Surrogate-model predictions

Q: What does surrogate DFT-HSE06 give for a Cl–W defect pair (Clᵢ–W_Si) in 4H-silicon carbide?
A: The Eb ((W_Si-Clᵢ)¹⁺ formed from W_Si⁰ + Clᵢ¹⁺, positive = bound) is 1.08 eV.

Q: What does ML-predicted DFT-HSE06 give for a Te–N defect pair (Te_O–N_O) in theta-aluminum oxide?
A: The Eb ((N_O-Te_O)⁵⁺ formed from N_O²⁺ + Te_O³⁺, positive = bound) is 0.71 eV.